Neural-network predictions (not calculations)

Crystal	Space group	Theory	Average interband contribution to Im(ε) in the 800–2500 nm range
AlV$_{10}$ZnHf$_4$	P4mm	ML-DFT-r2SCAN	45
Cu$_2$RhSb$_4$	C2/m	ML-DFT-r2SCAN	50
GaPd$_6$Li$_5$	Immm	ML-DFT-r2SCAN	23
MnMoV$_2$	Fm$\bar{3}$m	ML-DFT-r2SCAN	42
In$_4$Au$_3$NbSr$_2$	P$\bar{4}$m2	ML-DFT-r2SCAN	37
Pu$_3$UNa$_4$S$_8$	R$\bar{3}$m	ML-DFT-r2SCAN	3
CaYFe	C2/m	ML-DFT-r2SCAN	29
MgCaBa	Imma	ML-DFT-r2SCAN	31
BaCaB12	Fm-3m	ML-DFT-r2SCAN	0
CuMnSr$_2$N	P4/mmm	ML-DFT-r2SCAN	15
Ga$_5$PtU	P4/mmm	ML-DFT-r2SCAN	37
Ca10La5Ta4Nb2Pd15	C2	ML-DFT-r2SCAN	38
SbHo$_3$Ga$_2$	P6$_3$/mmc	ML-DFT-r2SCAN	29
Sn$_3$Rh$_2$FeMg$_3$	P$\bar{6}$2m	ML-DFT-r2SCAN	42
In$_3$VZr$_4$	Pmm2	ML-DFT-r2SCAN	34
Ge$_2$MgSn$_4$	R$\bar{3}$m	ML-DFT-r2SCAN	37
Ir$_4$Mg$_{13}$LiSr$_8$	Cm	ML-DFT-r2SCAN	39
Co10Te6IrRu3	Fmmm	ML-DFT-r2SCAN	32
SnPdHoSc	Pmmm	ML-DFT-r2SCAN	25
AuPt$_2$IrNi$_3$Ga$_9$	R$\bar{3}$m	ML-DFT-r2SCAN	36
Pd$_7$NiAl$_2$Ba	Pban	ML-DFT-r2SCAN	40
Sr2Ca2MgFeCu	C2/m	ML-DFT-r2SCAN	34
Mg8Al5V5Zn2	R3m	ML-DFT-r2SCAN	42
GaZn$_5$Ag$_2$	I4mm	ML-DFT-r2SCAN	70